ML-r²SCAN+rVV10 predicts that Ba2Sr3CaTe2S4 (Fm-3m) has a distance to the next conduction band of 0.11 eV.
ML-r²SCAN+rVV10 gives C4F10O (P1) a distance to the next conduction band of 0.22 eV.
ML-r²SCAN predicts that Rb2FrAlH6 (Fm-3m) has a distance to the next conduction band of 2.12 eV.
ML-r²SCAN gives CaAl2Ge2O8 (P-3) a distance to the next conduction band of 2.25 eV.
ML-r²SCAN predicts that the yttrium gallium oxide YGaO3 (Pnma) has a distance to the next conduction band of 1.35 eV.
ML-r²SCAN predicts that HgZrTeO6 (P312) has a distance to the next conduction band of 2.71 eV.
ML-r²SCAN gives AlNa2K3Ge2S8 (Pna21) a distance to the next conduction band of 0.03 eV.
ML-r²SCAN+rVV10 predicts that the cesium scandium yttrium oxide Cs2ScYO4 (P2/m) has a distance to the next conduction band of 0.57 eV.
ML-r²SCAN+rVV10 predicts that CH3OSeCl (P21/c) has a distance to the next conduction band of 0.04 eV.
ML-r²SCAN predicts that Sr2PtIrO6 (C2/m) has a distance to the next conduction band of 0.44 eV.
ML-r²SCAN+rVV10 predicts that GePSe (Pnna) has a distance to the next conduction band of 0.01 eV.
ML-r²SCAN+rVV10 predicts that Hg6Cd3Zn2MgS12 (C2) has a distance to the next conduction band of 1.82 eV.
ML-r²SCAN gives the potassium zinc tantalum oxide K2ZnTa2O7 (I4/mmm) a distance to the next conduction band of 0.14 eV.
ML-r²SCAN gives TmCuW2O8 (P2/c) a distance to the next conduction band of 0.08 eV.
ML-r²SCAN+rVV10 gives the potassium bromide KBr2 (I4/mmm) a distance to the next conduction band of 3.12 eV.
ML-r²SCAN predicts that the neodymium gallium sulfide Nd3GaS6 (Cmc21) has a distance to the next conduction band of 0.08 eV.